| compound | symmetry | system | theory | remark | result |
|---|---|---|---|---|---|
| (211)-oriented scheelite LiEuF4 surface | - | from the bulk band edges | ML-HSE06 hybrid DFT | - | ionization potential 9.50 eV |
| MgSc2NbO5N | #1 | - | ML-r2SCAN meta-GGA | - | bulk modulus B 172 GPa |
| CeNd2ZnSi4N9 | #121 | Nd_i | an ML model of the study of a defect (r2SCAN, against HSE06's band edges, with one trapped carrier's self-interaction removed) | further charges may be stable | formation energy of the defect with the Fermi level at mid-gap, under growth conditions that favour it 6.36 eV |
| TiIr3 | Pm-3m | (211) surface | ML-r2SCAN meta-GGA | - | work function 4.67 eV |
| In0.3125Ga0.6875As0.375P0.625/In0.375Al0.625P heterostructure, (110) orientation, at the in-plane lattice constant of Ge | - | - | ML-HSE06+SOC | this method failed a lab check | valence band offset of In0.3125Ga0.6875As0.375P0.625 with respect to In0.375Al0.625P 0.56 eV |
| Cu2MgSiS4 | #121 | Nb_Si | ML-HSE06 hybrid DFT | further charges may be stable | (0/−1) acceptor level above the valence band 2.12 eV |
| CaFeSnGeO6 | #2 | - | ML-HSE06 hybrid DFT | - | optical dielectric constant 3.64 |
| C13H7CdNO5 | #2 | - | ML-r2SCAN+rVV10 | - | effective mass of a hole (m*h) 9.3 mₑ |